Output of a DFT surrogate for real and hypothetical materials.

Within ML-r2SCAN with HSE06 band edges, a N substitutional on S in trigonal Ca3S2Se (P-3m1) (remark: further charges may be stable) is found to have a transition level above valence band (0/-1) of 1.0 eV.
The Zr vacancy in cubic O2Zr (Fm-3m) was studied in ML-r2SCAN with HSE06 band edges (remark: further charges may be stable), where its transition level above valence band (0/-1) equals 1.4 eV.
Within ML-hybrid DFT (HSE06), a N substitutional on Se in tetragonal GeSe2 (I-42d) (remark: further charges may be stable) is found to have a transition level above valence band (0/-1) of 0.5 eV.
Within ML-hybrid DFT (HSE06), O on Sb's site in ScNiSb (F-43m) (remark: further charges may be stable) is found to have a transition level above valence band (0/-1) of 0.2 eV.
Within ML-hybrid DFT (HSE06), a N substitutional on Te in tetragonal AgAlTe4Zn2 (I-42m) (remark: further charges may be stable) is found to have a transition level above valence band (0/-1) of 0.0 eV.
The Al vacancy in orthorhombic AlKSe4Si (I222) was studied in ML-r2SCAN+rVV10 with HSE06 band edges (remark: further charges may be stable), where its transition level above valence band (0/-1) equals 1.2 eV.
N on the Sr site in rhombohedral N2Sr6Te3 (R-3c) was studied in ML-DD-RSH-CAM (remark: further charges may be stable), where its transition level above valence band (0/-1) equals 1.7 eV.
Within ML-r2SCAN with HSE06 band edges, a vanadium substitutional on Mg in tetragonal MgSe4Zn3 (I-42m) (remark: further charges may be stable) is found to have a transition level above valence band (0/-1) of 3.0 eV.
A Ge substitutional on O in monoclinic BaO8V2Zn2 (Cm) was studied in ML-DD-RSH-CAM (remark: further charges may be stable), where its transition level above valence band (0/-1) equals 4.7 eV.
Within ML-r2SCAN+rVV10 with HSE06 band edges, a Sb substitutional on Sn in tetragonal F4Sn (I4/mmm) (remark: further charges may be stable) is found to have a transition level above valence band (0/-1) of 4.9 eV.
Within ML-DD-RSH-CAM, a Co substitutional on Zr in orthorhombic Ag2F2O6Se2Zr (Cmce) (remark: further charges may be stable) is found to have a transition level above valence band (0/-1) of 1.0 eV.
The Hf vacancy in monoclinic HfMo2O8 (C2/c) was studied in ML-hybrid DFT (HSE06) (remark: further charges may be stable), where its transition level above valence band (0/-1) equals 1.8 eV.
Within ML-hybrid DFT (HSE06), a Rh substitutional on Ti in monoclinic O3SnTi (P21/m) (remark: further charges may be stable) is found to have a transition level above valence band (0/-1) of 1.2 eV.
An O substitutional on P in orthorhombic FeP2 (Pnnm) was studied in ML-r2SCAN with HSE06 band edges (remark: further charges may be stable), where its transition level above valence band (0/-1) equals 1.4 eV.
Sb on S's site in CdS (P63mc) was studied in ML-hybrid DFT (HSE06) (remark: further charges may be stable), where its transition level above valence band (0/-1) equals 1.3 eV.
A N substitutional on Se in tetragonal CaGeSe2 (P4/mmm) was studied in ML-r2SCAN+rVV10 with HSE06 band edges (remark: further charges may be stable), where its transition level above valence band (0/-1) equals 0.0 eV.
Interstitial O in cubic Ga2Ge2O7 (Fd-3m) was studied in ML-hybrid DFT (HSE06) (remark: further charges may be stable), where its transition level above valence band (0/-1) equals 2.7 eV.
A Si substitutional on vanadium in palmierite-type O8Sr3V2 was studied in ML-r2SCAN with HSE06 band edges (remark: further charges may be stable), where its transition level above valence band (0/-1) equals 1.3 eV.
Within ML-hybrid DFT (HSE06), a N substitutional on O in triclinic K4O4Sn (P-1) (remark: further charges may be stable) is found to have a transition level above valence band (0/-1) of 3.0 eV.
The N vacancy in orthorhombic CaN8OSi6 (Imm2) was studied in ML-hybrid DFT (HSE06) (remark: further charges may be stable), where its transition level above valence band (0/-1) equals 3.8 eV.
Within ML-r2SCAN with HSE06 band edges, a Pt substitutional on Nb in orthorhombic Cu3NbS2Se2 (Cmm2) (remark: further charges may be stable) is found to have a transition level above valence band (0/-1) of 1.2 eV.
Within ML-r2SCAN+rVV10 with HSE06 band edges, a Fe substitutional on Sc in rhombohedral BiScTe3 (R3m) (remark: further charges may be stable) is found to have a transition level above valence band (0/-1) of 0.2 eV.
Within ML-r2SCAN with HSE06 band edges, an Ag substitutional on Cd in rhombohedral CCdN2 (R-3m) (remark: further charges may be stable) is found to have a transition level above valence band (0/-1) of 1.0 eV.
Within ML-r2SCAN with HSE06 band edges, the Ag vacancy in rhombohedral AgO2Y (R-3m) (remark: further charges may be stable) is found to have a transition level above valence band (0/-1) of 0.4 eV.